At the ML-HSE06 level, Bi2TeS5 (P21/m) shows an estimated band gap E_g of 1.5 eV.
According to ML-r²SCAN with HSE06 band edges, Caᵢ in calcium phosphide (Ca₃P₂) (Ia-3) (remark: further charges may be stable) has a charge-state transition level (+/0) referenced to the VBM of 2.3 eV.
According to ML-r²SCAN with hybrid band edges, amorphous Dy₂O₃ in contact with Ge (remark: a learned potential made the glass; this method failed a lab check; 4f levels left out) has a conduction band offset (Dy₂O₃ relative to Ge) of 2.4 eV.
According to ML-r²SCAN, LiY₄GaSi₂ (I4/mcm) has a bulk modulus B of 65 GPa.
According to ML-r²SCAN, HfSi₃ (Cmcm) has a plasma frequency of 4.2 eV.
According to ML-r²SCAN+rVV10, Al(100)/monolayer WSSe (S side down) has an ideal work of separation (unrelaxed) of 0.4 J/m².
According to ML-r²SCAN+rVV10, Se and Bi on each other's sites in BaBiSe3 (P212121) (charge: 0) has a formation energy of a close antisite pair of 2.2 eV.
According to ML-HSE06+SOC, GaAs0.4375P0.5625/In0.5625Al0.4375As on InP(001) (remark: this method failed a lab check) has a valence band offset E_v(GaAs₀.₄₃₇₅P₀.₅₆₂₅) − E_v(In₀.₅₆₂₅Al₀.₄₃₇₅As) of 0.3 eV.
According to ML-r²SCAN, Si(110) with a VP overlayer, with Sb segregation has a γ_int of 1.5 J/m².
According to ML-r²SCAN+rVV10, silicon boron calcium oxide glass (B/(Si+B+Ca) = 0.25, Ca/(Si+B+Ca) = 0.2) (remark: a learned potential made the glass) has a density ρ of 2.4 g/cm³.
At the ML-r²SCAN+rVV10 with HSE06 band edges level, Br_Se in Ag₂BeGeSe₄ (I-4) (at the defect's most favorable μ limit) (remark: further charges may be stable) shows a formation energy for E_F in the middle of the band gap of 1.2 eV.
According to ML-r²SCAN+rVV10, phosphorus strontium boron oxide glass (Sr/(P+Sr+B) = 0.16, B/(P+Sr+B) = 0.14) (remark: a learned potential made the glass) has an energy of formation from the elements of -2.5 eV per atom.
At the ML-r²SCAN+rVV10 level, hafnium aluminum tantalum oxide glass (Hf₀.₈₂Al₀.₁₁Ta₀.₀₇O₁.₉₈) (remark: a learned potential made the glass) shows an energy of formation from the elements of -3.6 eV per atom.
At the ML-r²SCAN level, the K₂HgSiO₄ (100) surface (I-4) shows an ionization energy of 5.7 eV.
According to ML-r²SCAN+rVV10, Na₂LiVS₄ (Fddd) (remark: without LO-TO splitting) has a top zone-centre optical mode of 519 1/cm.
According to ML-r²SCAN, Sc₂Au₅In₅ (Amm2) has an estimated band gap E_g of 0.0 eV.
According to ML-r²SCAN, paired Li-on-V and V-on-Li antisites in LiVSe (Pnma) (charge: 0) has a formation energy of a close antisite pair of 1.2 eV.
At the ML-r²SCAN+rVV10 level, Zr(0001)/monolayer BiOI shows an ideal work of separation (unrelaxed) of 1.2 J/m².
At the ML model of a learned potential level, amorphous Se54Ta46 oxide shows a density ρ of 5.0 g/cm³.
According to ML-r²SCAN with HSE06 band edges, F_O in Sr₂In₂O₅ (C2/m) (remark: further charges may be stable) has a charge-state transition level (+/0) referenced to the VBM of 3.0 eV.
At the ML-r²SCAN level, v_Ge⁰ in ordered Si₀.₅Ge₀.₅ (F-43m) (Ge-rich conditions) shows a defect formation enthalpy ΔH_f of 3.4 eV.
According to ML-HSE06, MgSiO3 (P21) has an estimated band gap E_g of 6.3 eV.
According to ML-HSE06, Ra₃Ta₂VO₉ (P-3m1) has an estimated band gap E_g of 2.2 eV.
According to ML-r²SCAN, a dilute Zn impurity in A15 molybdenum has an enthalpy of dissolution of the solute from its elemental form of 0.3 eV.
According to ML-HSE06, CrAsS4 (C2/m) has an estimated band gap E_g of 0.0 eV.
At the ML-r²SCAN+rVV10 level, Ag₃Cl₃F (Cmcm) shows an estimated band gap E_g of 0.0 eV.
At the ML-r²SCAN level, NbSi₃/amorphous Al₂O₃ (remark: a learned potential made the glass; this method failed a lab check) shows an effective work function of the metal on the dielectric of 4.1 eV.
According to ML-r²SCAN with HSE06's shift, amorphous Ta80Zr15Al5 oxide (remark: a learned potential made the glass; this method failed a lab check) has an estimated optical gap E_opt from Tauc extrapolation of 4.7 eV.
According to ML-r²SCAN+rVV10, Fm-3m YP(100) on Pbcn AlTaO4(010) (remark: this method failed a lab check) has a work of separation W_sep of 1.0 J/m².
At the ML-r²SCAN level, amorphous La51As49 oxynitride with 37% N (remark: a learned potential made the glass) shows a form. energy of -2.2 eV per atom.
At the ML-r²SCAN+rVV10 level, strontium silicon oxide glass (Si/(Sr+Si) = 0.34) (remark: a learned potential made the glass) shows a density ρ of 4.0 g/cm³.
At the ML-r²SCAN level, crystalline PtW/amorphous Al₂O₃, with 7 interfacial O atoms per nm² (remark: a learned potential made the glass) shows a work of separation W_sep without relaxation of 1.8 J/m².